CaNdGaO4 (P212121); ML-r2SCAN; (k_t²)_max: 0.04 %
MnSi2O(PO4)3 (P321); ML-r2SCAN; constant-volume specific heat capacity at 298 K: 0.696 J/(g K)
Ag2Al2Te3S (C2); ML-r2SCAN+rVV10; average phonon wavenumber: 163 cm^-1
LaAuIrGa2 (P4/nmm); ML-r2SCAN; spectral reflectance R(λ) at 550 nm: 54.3 %